{"formula": "LaCo2As3", "sg": "No. 57", "xc": "ML-r2SCAN+rVV10", "predicted band gap Eg [eV]": 0.0}
{"formula": "Ti3V2Cr4", "sg": "No. 74", "xc": "ML-PBEsol", "predicted band gap Eg [eV]": 0.0}
{"formula": "ScRh3Si2", "sg": "Imma", "xc": "ML-r2SCAN", "predicted band gap Eg [eV]": 0.0}
{"formula": "Sr6ZnCuAs18PdO37", "sg": "No. 2", "xc": "ML-r2SCAN", "predicted band gap Eg [eV]": 1.2}
{"formula": "Re2BeSi3", "sg": "No. 38", "xc": "ML-r2SCAN", "predicted band gap Eg [eV]": 0.0}
{"formula": "C20H18N2F8", "sg": "No. 174", "xc": "ML-r2SCAN+rVV10", "predicted band gap Eg [eV]": 4.2}
{"formula": "Rh3Pd5Se2", "sg": "P1", "xc": "ML-r2SCAN", "predicted band gap Eg [eV]": 0.0}
{"formula": "NaTl3Be2I8", "sg": "No. 164", "xc": "ML-r2SCAN+rVV10", "predicted band gap Eg [eV]": 3.4}
{"formula": "K2CdGeBr6", "sg": "No. 148", "xc": "ML-r2SCAN+rVV10", "predicted band gap Eg [eV]": 2.0}
{"formula": "Hf2InSb3", "sg": "P-4m2", "xc": "ML-r2SCAN", "predicted band gap Eg [eV]": 0.0}
{"formula": "Ag6SnF12", "sg": "No. 164", "xc": "ML-r2SCAN+rVV10", "predicted band gap Eg [eV]": 0.0}
{"formula": "Sb6Sr3Mg2", "sg": "C2/m", "xc": "ML-r2SCAN", "predicted band gap Eg [eV]": 0.0}